Machine-learning estimates, not calculations

4H-SiC [P63mc], As on C's site next to interstitial Fe | estimated hybrid DFT (HSE06) | E_bind (energy released on pairing) for E_F at the VBM: -0.83 eV
low quartz (SiO2), C-Se pair (C_Si–Se_O) | estimated hybrid DFT (HSE06) | E_bind (energy released on pairing) for E_F at the VBM: 1.74 eV
diamond (C), Be-K pair (Be_C–K_C) | ML-estimated hybrid DFT (HSE06) | E_bind (energy released on pairing) for E_F at the VBM: 6.79 eV
HfO2 [Pca21], Sn on Hf's site next to interstitial Li | estimated hybrid DFT (HSE06) | E_bind (energy released on pairing) for E_F at the CBM: -0.41 eV
wurtzite GaN [P63mc, no. 186], Mg-Y pair (Mg_Ga–Y_Ga) | ML-predicted hybrid DFT (HSE06) | E_bind (energy released on pairing) for (Mg_Ga-Y_Ga)⁰ formed from Mg_Ga⁰ + Y_Ga⁰: 0.08 eV
beta-Si3N4, defect pair of a Si-site vacancy and a vanadium interstitial | estimated hybrid DFT (HSE06) | E_bind (energy released on pairing) for (V_Si-vanadium_i)⁰ formed from V_Si²⁻ + vanadium_i²⁺: 5.52 eV
alpha-BeO, C-vacancy pair (C_O–V_O) | ML-hybrid DFT (HSE06) | E_bind (energy released on pairing) for (C_O-V_O)⁵⁺ formed from C_O³⁺ + V_O²⁺: -2.58 eV
w-AlN, As-I pair (As_N–I_N) | estimated hybrid DFT (HSE06) | E_bind (energy released on pairing) for (As_N-I_N)²⁺ formed from As_N⁰ + I_N²⁺: 0.12 eV
ordered Hf0.5Zr0.5O2 [Pc, no. 7], In-N pair (In_Hf–N_O), ordered arrangement of the alloy atoms | surrogate hybrid DFT (HSE06) | E_bind (energy released on pairing) for neutral defects: 1.7 eV
zinc-blende CdTe [F-43m, no. 216], Na-O pair (Na_i–O_i) | surrogate hybrid DFT (HSE06) | E_bind (energy released on pairing) for E_F at the VBM: 0.18 eV
zinc-blende Si0.5Ge0.5, H-K pair (H_i–K_i), ordered arrangement of the alloy atoms | surrogate hybrid DFT (HSE06) | E_bind (energy released on pairing) for (H_i-K_i)²⁺ formed from H_i⁺ + K_i⁺: -0.12 eV
A-La2O3, Cu-Cl pair (Cu_La–Cl_i) | ML-hybrid DFT (HSE06) | E_bind (energy released on pairing) for (Cu_La-Cl_i)²⁺ formed from Cu_La⁺ + Cl_i⁺: 1.07 eV
molybdenite (MoS2) [P63/mmc, no. 194], Sn-Ta pair (Sn_Mo–Ta_Mo) | ML-hybrid DFT (HSE06) | E_bind (energy released on pairing) for neutral defects: -0.07 eV
argutite (GeO2), C-Sc pair (C_O–Sc_Ge) | surrogate hybrid DFT (HSE06) | E_bind (energy released on pairing) for (C_O-Sc_Ge)⁰ formed from C_O⁺ + Sc_Ge⁻: 0.68 eV
Si2N2O [Cmc21, no. 36], Co-Cr pair (Co_i–Cr_i) | estimated hybrid DFT (HSE06) | E_bind (energy released on pairing) for neutral defects: 1.04 eV
baddeleyite (ZrO2), Li-H pair (Li_Zr–H_i) | ML-predicted hybrid DFT (HSE06) | E_bind (energy released on pairing) for (Li_Zr-H_i)⁺ formed from Li_Zr⁰ + H_i⁺: 0.74 eV